Values estimated by a neural network for real and hypothetical materials (not first-principles results).

ML-hybrid DFT (HSE06) run on Cd₂O₃Rb₂ (P2₁/c), (101̄) slab, from the bulk band edges finished: valence band maximum below the vacuum level = 3.99 eV
ML-DFT (r2SCAN) run on CaSeO₃ (calcium selenite) (P2₁/m), (101̄) slab, from the bulk band edges finished: valence band maximum below the vacuum level = 6.34 eV
ML-hybrid DFT (HSE06) run on YCl₃·6H₂O (P2/c), (100) slab, from the bulk band edges finished: valence band maximum below the vacuum level = 8.13 eV
ML-hybrid DFT (HSE06) run on S₂Se₂SnSr₃ (Cm), (010) slab, from the bulk band edges finished: valence band maximum below the vacuum level = 3.92 eV
ML-hybrid DFT (HSE06) run on MgGa2TiO6 (P-1), (-223) surface, from the bulk band edges finished: valence band maximum below the vacuum level = 8.35 eV
ML-hybrid DFT (HSE06) run on Y₂(HAsO₃)₃·H₂O (C2/c), (101̄) slab, from the bulk band edges finished: valence band maximum below the vacuum level = 7.89 eV
ML-hybrid DFT (HSE06) run on CaTiO₃ (calcium titanate) (R3̄c), (011̄2) slab, from the bulk band edges finished: valence band maximum below the vacuum level = 6.61 eV
ML-hybrid DFT (HSE06) run on Bi2ZnTiO6 (I4mm), (001) surface, from the bulk band edges finished: valence band maximum below the vacuum level = 5.84 eV
ML-DFT (r2SCAN) run on La₂ZnTiO₆ (lanthanum zinc titanate) (R3̄), (0001) slab, from the bulk band edges finished: valence band maximum below the vacuum level = 5.04 eV
ML-hybrid DFT (HSE06) run on Ba₂CrN₃ (P1̄), (110) slab, from the bulk band edges finished: valence band maximum below the vacuum level = 1.92 eV
ML-r2SCAN+rVV10 run on BiScSe (Pnma), (101) slab, from the bulk band edges finished: valence band maximum below the vacuum level = 4.47 eV
ML-hybrid DFT (HSE06) run on Ba2PbO3 (P-1), (1-10) surface, from the bulk band edges finished: valence band maximum below the vacuum level = 4.07 eV
ML-hybrid DFT (HSE06) run on CdNa₂O₄Si (Pmn2₁), (110) slab, from the bulk band edges finished: valence band maximum below the vacuum level = 5.80 eV
ML-r2SCAN+U run on MnAlO(PO4) (P-1), (10-1) surface, from the bulk band edges finished: valence band maximum below the vacuum level = 6.60 eV
ML-hybrid DFT (HSE06) run on CoF₆Mo (R3̄), (011̄2) slab, from the bulk band edges finished: valence band maximum below the vacuum level = 7.85 eV
ML-DFT (r2SCAN) run on Cs3KTeS3N8F4 (Cmcm), (110) surface, from the bulk band edges finished: valence band maximum below the vacuum level = 4.98 eV
ML-hybrid DFT (HSE06) run on Ba₂F₂O₂ (C2/m), (101̄) slab, from the bulk band edges finished: valence band maximum below the vacuum level = 5.31 eV
ML-r2SCAN+rVV10 run on CsPb2Cl5 (I4/mcm), (112) surface, from the bulk band edges finished: valence band maximum below the vacuum level = 6.79 eV
ML-hybrid DFT (HSE06) run on Be₂GeN₄Si (R3), (0001) slab, from the bulk band edges finished: valence band maximum below the vacuum level = 6.78 eV
ML-hybrid DFT (HSE06) run on C₉H₁₁BrN₂O₄ (P2₁), (201̄) slab, from the bulk band edges finished: valence band maximum below the vacuum level = 6.50 eV
ML-DFT (r2SCAN) run on Ba₄GeMn₈O₂₇Sr₅ (R3̄m), (101̄4) slab, from the bulk band edges finished: valence band maximum below the vacuum level = 5.26 eV
ML-DFT (r2SCAN) run on CaO₆PtSr₃ (R3̄c), (011̄2) slab, from the bulk band edges finished: valence band maximum below the vacuum level = 3.21 eV
ML-DFT (r2SCAN) run on AlCa₃Sb₄Sc (P2₁), (001) slab, from the bulk band edges finished: valence band maximum below the vacuum level = 3.41 eV
ML-hybrid DFT (HSE06) run on NaTaO2 (P63/mmc), (10-10) surface, from the bulk band edges finished: valence band maximum below the vacuum level = 3.49 eV